Task: estimate the ML-r2SCAN+rVV10 result for KAs(001) with a copper germanium selenide (010) overlayer (remark: this method failed a lab check).
Answer: work of separation 0.6 J/m²

Q: What does ML-r2SCAN+rVV10 give for gallium arsenide (110) with a tetragonal germanium dioxide (100) overlayer (remark: this method failed a lab check)?
A: The work of separation is 0.5 J/m².

Task: estimate the ML-r2SCAN+rVV10 result for Pt3Ge2(100) with a niobium-tin(100) overlayer, fit 2 (remark: this method failed a lab check).
Answer: work of separation 4.1 J/m²

Task: estimate the ML-r2SCAN+rVV10 result for silicon carbide (111)B (F-43m) with a tetragonal germanium dioxide (100) overlayer (remark: this method failed a lab check).
Answer: work of separation 2.3 J/m²

Task: estimate the ML-r2SCAN+rVV10 result for Imma BaPbO3(121) on I4/mmm MoSi2(101) (remark: this method failed a lab check).
Answer: work of separation 3.4 J/m²

Q: What does ML-r2SCAN+rVV10 give for strontium sulfide (100) with a CoPt(101) overlayer (remark: this method failed a lab check)?
A: The work of separation is 1.1 J/m².

Q: What does ML-r2SCAN+rVV10 give for ruthenium(0001) with an AlInP2(100) [zincblende (110)] overlayer (remark: this method failed a lab check)?
A: The work of separation is 3.1 J/m².

Q: What does ML-r2SCAN+rVV10 give for diyttrium carbide (0001) with a tin(100) overlayer (remark: this method failed a lab check)?
A: The work of separation is 2.4 J/m².